Estimated by a model fitted to DFT

Formula & Space group & System & Method & Remark & Result \\
\hline
β-Ga2O3 & C2/m & interstitial oxygen beside manganese on the gallium site & estimated HSE06 & shallow levels aren't counted & transition level above valence band (+1/0) 1.6 eV \\
InGaZnO4 & P2/m & Ge at a site normally held by In with the Sn_Zn substitutional defect as its nearest neighbour, an ordered alloy & ML-HSE06 & shallow levels aren't counted & +2/+1 level relative to the VBM 2.86 eV \\
diamond cubic Si & - & first-neighbour pair formed by an interstitial Na atom and the Pd_Si substitutional defect & estimated HSE06 & shallow levels aren't counted & position of the 0/-1 level above the VBM 0.94 eV \\
rhombohedral LaAlO3 & - & nearest-neighbour configuration of the Be-on-Al substitution and an extra H atom between lattice sites & ML-estimated HSE06 & - & defect-pair binding energy for Be_Al(0) + H_i(+1) → Be_Al–H_i(+1) 0.6 eV \\
B4 ZnO & - & Ga occupying one Zn site adjacent to Sn at a site normally held by Zn & ML-HSE06 & - & complex binding energy, Ga_Zn(+1) + Sn_Zn(+1) → Ga_Zn–Sn_Zn(+2) -0.49 eV \\
α-quartz SiO2 & - & single Cd atom replacing Si and the H interstitial on neighbouring sites & surrogate HSE06 & shallow levels aren't counted & thermodynamic +1/0 level above the valence band 0.79 eV \\
4H-SiC & - & complex of interstitial Cr and the P_Si substitutional defect at nearest-neighbour separation & ML-predicted HSE06 & - & charge-neutral pair binding energy 1.08 eV \\
CuAu-I ordered InGaAs2 & - & nearest-neighbour pair of one Li atom in place of a host Ga atom and Be occupying one Ga site, an ordered alloy & ML-HSE06 & shallow levels aren't counted & CBM-referenced depth of ε(-1/-2) 0.34 eV \\
molybdenite (MoS2) & P63/mmc & first-neighbour pair formed by As substituting for S and one C atom in an interstitial position & ML-HSE06 & - & energy gain upon As_S(-1) + C_i(+2) → As_S–C_i(+1) 1.73 eV \\
zinc-blende AlAs & - & Bi interstitial in charge state +1 & ML-predicted r2SCAN & - & rate-limiting migration barrier 1.18 eV \\
wurtzite GaN & - & P on N's site next to interstitial Fe & ML-predicted HSE06 & shallow levels aren't counted & CBM-referenced depth of ε(+3/+2) 2.95 eV \\
quartz-type GeO2 & - & interstitial Fe atom with charge +1 & estimated r2SCAN & - & kinetic barrier to long-range diffusion 0.24 eV \\
rutile SnO2 & P42/mnm & P_Sn substitution paired with Sb replacing a Sn atom & estimated HSE06 & - & binding energy of the complex formed via P_Sn(+1) + Sb_Sn(+1) → P_Sn–Sb_Sn(+2) -0.23 eV \\
m-HfO2 & - & In on Hf's site next to interstitial Hf & ML-predicted HSE06 & - & pair binding energy (In_Hf(-1) + Hf_i(-2) → In_Hf–Hf_i(-3)) 0.69 eV \\
TaN & - & Co(N) diffusing via V(N), WC-type & ML-r2SCAN & - & hopping barrier for long-range diffusion 4.86 eV \\
theta-Al2O3 & C2/m & C on O's site next to N on O's site & ML-HSE06 & - & fixed-charge binding energy for C_O(-2) + N_O(-1) → C_O–N_O(-3) -0.67 eV \\
HfZrO4 & - & +3 state of diffusing Lu interstitials, ordered ferroelectric & estimated HSE06 & - & migration barrier 2.35 eV \\
zinc-blende GaAs & - & In_Ga-Si_Ga complex & ML-HSE06 & - & stabilization energy of the pair in In_Ga(0) + Si_Ga(+1) → In_Ga–Si_Ga(+1) 0.02 eV \\
zinc-blende GaP & - & F interstitial adjacent to substitutional Ca on the Ga site & surrogate HSE06 & - & fixed-charge binding energy for Ca_Ga(-1) + F_i(-1) → Ca_Ga–F_i(-2) 0.13 eV \\
Si2N2O & Cmc21 & one H atom in an interstitial position directly beside Ge occupying one Si site & ML-HSE06 & - & binding energy evaluated at the conduction band's bottom -0.96 eV \\
sphalerite-type CdTe & - & substitutional sodium on the cadmium sublattice beside silver substituting for cadmium & ML-HSE06 & shallow levels aren't counted & transition level above valence band (-1/-2) 0.51 eV \\
β-Si3N4 & P63/m & Al_Si-Sr_Si complex & ML-predicted HSE06 & - & binding energy (positive if they attract) (Al_Si(-1) + Sr_Si(-2) → Al_Si–Sr_Si(-3)) -1.17 eV \\
cubic Sc2O3 & - & substitutional Cd on the Sc sublattice next to a Na atom at an interstitial site & surrogate HSE06 & - & energy released by the reaction Cd_Sc(-1) + Na_i(+1) → Cd_Sc–Na_i(0) 0.54 eV \\
diamond & - & 1NN complex of K at a site normally held by C with an extra Cu atom between lattice sites & surrogate HSE06 & shallow levels aren't counted & transition level below conduction band (+1/0) 4.28 eV \\
c-In2O3 & - & Al at a site normally held by In adjacent to Mo on the In sublattice & estimated HSE06 & - & binding energy (positive if they attract) (Al_In(0) + Mo_In(+2) → Al_In–Mo_In(+2)) 0.13 eV \\
tetragonal SrTiO3 & - & Al on Ti's site next to I on O's site & ML-estimated HSE06 & shallow levels aren't counted & transition level above valence band (+2/0) 0.87 eV \\
zinc-blende InP & - & N_P substitution next to Nb in place of one In atom & surrogate HSE06 & shallow levels aren't counted & (+2/+1) level measured from the valence band maximum 0.53 eV \\
wurtzite AlN & - & 1NN complex of Sb on the Al sublattice with the S_N substitutional defect & estimated HSE06 & - & E_B (neutral) 1.16 eV \\
hafnon (HfSiO4) & - & complex of a titanium atom occupying a silicon site and an extra, interstitial copper atom & ML-HSE06 & shallow levels aren't counted & location of ε(-2/-3) above the valence band edge 6.91 eV \\
2H-WS2 & - & 1NN complex of Cd substituting for W with B on the W sublattice & surrogate HSE06 & - & equilibrium binding energy at mid-gap 0.18 eV \\
anatase TiO2 & - & Mn at a site normally held by Ti and a vacancy on the Ti sublattice on neighbouring sites & surrogate HSE06 & shallow levels aren't counted & transition level above valence band (+1/0) 1.41 eV \\
Rh & Fm-3m & Cr substituting Rh and migrating via a Rh vacancy, fcc & ML-r2SCAN & - & migration barrier 1.67 eV \\